Crystal  Method  Remark  Electron barrier [eV]
tetragonal CoGa3 (001)/orthorhombic TiP2S6 (110)  ML-r2SCAN+rVV10 with HSE06 band edges  this method failed a lab check  0.55
tetragonal Mo2N (001)/tetragonal BaSe3 (100)  ML-r2SCAN+rVV10 with HSE06 band edges  this method failed a lab check  1.03
I4/mmm Hf3Te2(001) on Fm-3m LiCl(100)  ML-r2SCAN+rVV10 with HSE06 band edges  this method failed a lab check  4.09
orthorhombic IrSi (101)/cubic RbF (100), fit 2  ML-r2SCAN+rVV10 with HSE06 band edges  this method failed a lab check  2.96
P-3m1 Sc2C(0001) on P42/mnm MgF2(101), fit 2  ML-r2SCAN+rVV10 with HSE06 band edges  this method failed a lab check  2.00
cubic ScPt (110)/orthorhombic BaMgF4 (010)  ML-r2SCAN+rVV10 with HSE06 band edges  this method failed a lab check  1.78
α-Co2Si (100)/cubic InP (110)  ML-r2SCAN+rVV10 with HSE06 band edges  this method failed a lab check  0.42
face-centered cubic Au (100)/rhombohedral KDyS2 (10-14)  ML-r2SCAN+rVV10 with HSE06 band edges  this method failed a lab check; 4f levels left out  1.16
cubic NiAl (110)/cubic Y2Ti2O7 (110)  ML-r2SCAN+rVV10 with HSE06 band edges  this method failed a lab check  0.65
P-3m1 PdTe2(0001) on P-3m1 SnO2(0001)  ML-r2SCAN+rVV10 with HSE06 band edges  this method failed a lab check  -0.04
cubic TiN (100)/rhombohedral AlF3 (11-20), fit 4  ML-r2SCAN+rVV10 with HSE06 band edges  this method failed a lab check  1.87
cubic HfB12 (100)/antifluorite K2Te (111)  ML-r2SCAN+rVV10 with HSE06 band edges  this method failed a lab check  0.73